A fitted model's guesses for possibly hypothetical materials (not calculations)

When Ag2Sc2TiSe6 (R32) (at 300 K) is calculated with ML-r2SCAN, the lattice component of thermal diffusivity is 0.44 mm²/s.

We ran ML-r2SCAN on CaMg7Cd18Hg14Te35S5 (Pca21, #29) (calculated at 300 K) and found that its lattice component of thermal diffusivity is 0.44 mm²/s.

When AgTaWO6 (R3) (at 300 K) is calculated with ML-r2SCAN, the lattice component of thermal diffusivity is 1.56 mm²/s.

We ran ML-r2SCAN on Ba3In2MoO9 (Immm, #71) (calculated at 300 K) and found that its lattice component of thermal diffusivity is 1.05 mm²/s.